Task: estimate the ML-HSE06 result for LaLu$_{3}$O$_{12}$Sc$_{4}$ [Pm, monoclinic].
Answer: static dielectric constant 27.1

Task: estimate the ML-HSE06 result for GeHf$_{2}$O$_{8}$Zr [I$\bar{4}$2m, tetragonal].
Answer: static dielectric constant 23.2

Task: estimate the ML-r2SCAN and HSE06 result for AuBr$_{5}$Ga [P4/n, tetragonal].
Answer: static dielectric constant 7.9

Q: What does ML-r2SCANh give for As$_{4}$SnTiZn$_{2}$ [I$\bar{4}$, tetragonal]?
A: The static dielectric constant is 15.6.

Task: estimate the ML-r2SCAN+U and HSE06 result for ReO(SeO₄) [P6₃mc].
Answer: static dielectric constant 10.8

Task: estimate the ML-r2SCAN result for RuSbV [F$\bar{4}$3m, cubic].
Answer: static dielectric constant 47.8

Q: What does ML-r2SCAN and HSE06 give for AgO$_{6}$TeZr [C2/c, monoclinic]?
A: The static dielectric constant is 13.4.

Task: estimate the ML-r2SCAN result for LaTmO3 [R3c].
Answer: static dielectric constant 26.1

Task: estimate the ML-r2SCAN result for O$_{5}$Sb$_{2}$Si [C2/c, monoclinic].
Answer: static dielectric constant 14.6

Task: estimate the ML-r2SCAN+rVV10 result for K$_{3}$LiS$_{8}$Zr$_{3}$ [R$\bar{3}$m, rhombohedral].
Answer: static dielectric constant 22.4

Task: estimate the ML-r2SCAN result for AlO$_{5}$RhZr [P1, triclinic].
Answer: static dielectric constant 14.9

Task: estimate the ML-r2SCAN and r2SCAN+rVV10 result for ordered In$_{0.25}$Al$_{0.75}$S [P6$_{3}$/mmc, hexagonal].
Answer: static dielectric constant 9.0

Task: estimate the ML-r2SCAN result for CaHf$_{2}$O$_{6}$Zn [Pnnm, orthorhombic].
Answer: static dielectric constant 26.3

Task: estimate the ML-r2SCAN and r2SCAN+rVV10 result for CsErTe$_{2}$ [P6$_{3}$/mmc, hexagonal].
Answer: static dielectric constant 11.4

Q: What does ML-HSEsol give for CuK$_{2}$NbS$_{4}$ [Fddd, orthorhombic]?
A: The static dielectric constant is 7.4.

Q: What does ML-r2SCAN give for MgMo$_{2}$N$_{4}$Zn [P$\bar{1}$, triclinic]?
A: The static dielectric constant is 25.6.

Q: What does ML-r2SCAN give for AgC$_{2}$Na [P4/mmm, tetragonal]?
A: The static dielectric constant is 7.2.

Q: What does ML-r2SCAN, with HSE06's ε∞ give for GdGa3(BO3)4 [R32]?
A: The static dielectric constant is 12.5.

Q: What does ML-r2SCAN give for N$_{2}$SiSr [P$\bar{4}$m2, tetragonal]?
A: The static dielectric constant is 14.2.

Task: estimate the ML-r2SCAN result for As$_{4}$Li$_{8}$Ti [Fd$\bar{3}$m, cubic].
Answer: static dielectric constant 12.5

Task: estimate the ML-r2SCAN+U and HSE06 result for MgNb$_{4}$O$_{10}$ [P$\bar{1}$, triclinic].
Answer: static dielectric constant 22.5

Q: What does ML-r2SCAN give for K$_{8}$PtS$_{2}$Se$_{6}$Sn$_{3}$ [Immm, orthorhombic]?
A: The static dielectric constant is 10.8.

Q: What does ML-r2SCAN+U, with HSE06's ε∞ give for BaCoO$_{8}$S$_{2}$ [C2/m, monoclinic]?
A: The static dielectric constant is 8.8.

Task: estimate the ML-r2SCAN+D4 result for Ba7Mo4O19 [C2/m].
Answer: static dielectric constant 37.8